Estimated by a model fitted to DFT

{"formula": "Sc2O3", "sg": "Ia-3", "case": "Sc-site W with an adjacent Sc vacancy carrying total charge -2, bixbyite", "xc": "surrogate HSE06", "diffusion barrier [eV]": 3.09}
{"formula": "wurtzite GaN", "case": "C atom occupying a Ga site paired with interstitial Ni", "xc": "ML-HSE06", "binding energy associated with C_Ga(+1) + Ni_i(0) + 2 e⁻ → C_Ga–Ni_i(-1) [eV]": 1.56}
{"formula": "ZnO", "sg": "P63mc", "case": "F migration by the interstitial mechanism, wurtzite, charge +1", "xc": "ML-predicted r2SCAN", "diffusion barrier [eV]": 1.37}
{"formula": "crystalline InGaZnO4, with Ga and Zn ordered in rows", "case": "sodium replacing a gallium atom next to tin in place of one zinc atom", "xc": "estimated HSE06", "remark": "shallow levels aren't counted", "position of the +2/+1 level above the VBM [eV]": 0.18}
{"formula": "bulk 2H-WS2", "case": "substitutional Be on the W site and Ta occupying one W site side by side", "xc": "ML-predicted HSE06", "remark": "shallow levels aren't counted", "distance of the 0/-1 level below the conduction band [eV]": 1.39}
{"formula": "monoclinic ZrO2", "case": "In_Zr-Y_Zr complex", "xc": "ML-predicted HSE06", "pair binding energy for a Fermi level at the host's own trapped hole's level [eV]": 0.78}
{"formula": "bulk 2H-WSe2", "case": "interstitial Pt atoms carrying total charge 0", "xc": "surrogate r2SCAN", "migration enthalpy [eV]": 1.2}
{"formula": "hexagonal La2O3", "case": "single Li atom replacing La and F substituting for O side by side", "xc": "ML-predicted HSE06", "energy lowering upon pairing, F_O(+1) + Li_La(-2) → F_O–Li_La(-1) [eV]": 0.63}
{"formula": "monoclinic HfO2", "case": "1NN complex of C at a site normally held by Hf with F substituting for O", "xc": "ML-HSE06", "binding energy (positive if they attract) (C_Hf(+2) + F_O(+1) → C_Hf–F_O(+3)) [eV]": 0.38}
{"formula": "cuprite Cu2O", "case": "B interstitial, q = +3", "xc": "surrogate r2SCAN", "kinetic barrier to long-range diffusion [eV]": 0.9}
{"formula": "rutile TiO2", "case": "Cu on Ti's site next to a vacancy of O", "xc": "ML-predicted HSE06", "fixed-charge binding energy (q = +2) [eV]": 0.71}
{"formula": "alpha-Al2O3", "sg": "R-3c", "case": "Ca_Al substitutional defect next to the Fe-on-Al substitution", "xc": "ML-estimated HSE06", "remark": "shallow levels aren't counted", "transition level above valence band (-2/-3) [eV]": 7.89}
{"formula": "β-Si3N4", "case": "phosphorus atom occupying a silicon site next to selenium on the nitrogen site", "xc": "surrogate HSE06", "fixed-charge binding energy (q = -2) [eV]": 2.44}
{"formula": "zinc-blende BAs", "case": "first-neighbour pair formed by the B vacancy and Ag occupying one B site", "xc": "ML-HSE06", "remark": "shallow levels aren't counted", "thermodynamic +1/0 level above the valence band [eV]": 0.26}
{"formula": "fluorite CaF2", "case": "nearest-neighbour configuration of Cl on the F sublattice and the Ca monovacancy", "xc": "ML-estimated HSE06", "binding energy (positive if they attract) (between neutral defects) [eV]": 3.74}
{"formula": "zinc-blende AlAs", "case": "vacancy-mediated I_As (V_As partner) in the -1 charge state", "xc": "surrogate r2SCAN", "migration barrier [eV]": 3.11}
{"formula": "bixbyite In2O3", "case": "Sb on the In sublattice directly beside a single Co interstitial", "xc": "ML-HSE06", "binding energy of the complex formed via Sb_In(+2) + Co_i(+1) → Sb_In–Co_i(+3) [eV]": -0.83}
{"formula": "diamond cubic Si", "sg": "Fd-3m", "case": "nearest-neighbor pair of a Mn_i interstitial and a H interstitial", "xc": "ML-predicted HSE06", "remark": "shallow levels aren't counted", "transition level above valence band (+1/0) [eV]": 0.67}
{"formula": "HfSiO4", "sg": "I41/amd", "case": "I_O–V_O pair [+1], zircon-type", "xc": "ML-estimated r2SCAN", "activation energy for migration [eV]": 4.32}
{"formula": "wurtzite AlN", "case": "As on the Al sublattice in the first coordination shell of Sb on the Al sublattice", "xc": "ML-HSE06", "remark": "shallow levels aren't counted", "charge transition level (0/-2) below the conduction band minimum [eV]": 0.73}
{"formula": "zinc-blende InP", "sg": "F-43m", "case": "Ge_In-S_P pair", "xc": "estimated HSE06", "binding energy for Ge_In(+1) + S_P(+1) + 2 e⁻ → Ge_In–S_P(0) [eV]": -0.26}
{"formula": "4H-SiC", "case": "V_Si-Na_i complex", "xc": "ML-predicted HSE06", "fixed-charge binding energy for v_Si(0) + Na_i(+1) → v_Si–Na_i(+1) [eV]": 0.89}
{"formula": "bromellite (BeO)", "case": "nearest-neighbour pair of one C atom in place of a host Be atom and interstitial H", "xc": "surrogate HSE06", "charge-neutral pair binding energy [eV]": 3.5}
{"formula": "Si2N2O", "sg": "Cmc21", "case": "substitutional Al on the Si site and Li at a site normally held by Si on neighbouring sites", "xc": "estimated HSE06", "association energy for Al_Si(0) + Li_Si(+1) → Al_Si–Li_Si(+1) [eV]": 1.07}